formula, functional, remark, elastic modulus (E) [GPa]
"a-Zr–Si–O (18.3 at.% Zr, 15 at.% Si and 66.7 at.% O)", ML-r2SCAN+rVV10, a learned potential made the glass, 96